Estimates, from a fitted model

Columns: ML-estimated phonon thermal conductivity [W/(m K)]; ML-estimated heat of formation [eV per atom]
Sb6CrNi: 1.90, -0.10
BBiSO: 2.94, -1.2
GeTe3Bi: 0.73, -0.18
Na6Re3H2Se3S5: 1.00, -0.8
Ca2GeSe4: 1.38, -1.4
In0.1Ga0.9As (P63mc): 14.2, -0.40
Ag2MgSnTe4 (I-42m): 0.82, -0.35
CuSb2Te: 1.87, -0.11